ML estimates for known or invented materials (not calculations)

Ge25Se33Si24Te18 glass by ML-r²SCAN+D3 (remark: a learned potential made the glass) -> formation energy -0.09 eV/atom
SrMo2Ge2C (1 1 4) surface (space group #123) by ML-r2SCAN -> adsorption energy of H by r2SCAN -0.74 eV
SbTi on a-Al2O3, interfacial oxygen 4.5 nm⁻² by ML-r2SCAN (remark: a learned potential made the glass; this method failed a lab check) -> effective work function 4.35 eV
Si0.6875Ge0.3125/Zn0.625Cd0.375S0.0625Se0.9375 on Si0.875Ge0.125(001) by ML-HSE06 + spin-orbit coupling (remark: this method failed a lab check) -> hole barrier from the first layer into the second 0.68 eV
Gd2ScO2 (space group #139), neutral V_O center, O-rich by ML-r²SCAN+rVV10 -> formation energy 6.80 eV
Mg3Si2B2O10 (space group #7), 300 K by ML-r2SCAN -> isotopically pure lattice thermal conductivity 9.5 W/(m K)
Ni2Fe (space group P-3m1), (0001) surface by ML-r²SCAN+rVV10 -> surface energy 2.34 J/m²
KRb2MoO5 (space group #140) by ML-r²SCAN+U -> bulk modulus 27.0 GPa
Ti2AlGe3 (space group P312) by ML-r²SCAN, from the Fermi surface -> mean plasma frequency 3.53 eV
junction between In0.8125Ga0.1875As0.6875P0.3125 and AlSb0.6875As0.3125 on InP(001) by ML-HSE06 + spin-orbit coupling (remark: this method failed a lab check) -> electron barrier from the first layer into the second 0.88 eV
Ir2TiGe (1 1 0) surface (space group #139) by ML-r2SCAN -> surface energy 1.87 J/m²
LaGaFe3Au13 (space group #156) by ML-r2SCAN -> estimated band gap 0.00 eV
LuHfCN (space group #160) by ML-r2SCAN (remark: without LO-TO splitting) -> highest zone-center phonon 625 cm⁻¹
C2H6NO4RbS2 (space group #14) by ML-r²SCAN+rVV10 -> estimated band gap 6.23 eV
SnGe2Si (space group P-4m2) by ML-r2SCAN -> shear modulus 49.0 GPa
amorphous As58S31Se11 by an ML model of a learned potential -> density 3.66 g/cm³